## Zr (zirconium) in P63/mmc, no. 194, Al as a dilute alloying solute
ML-r2SCAN meta-GGA results
heat of solution from its element: -0.83 eV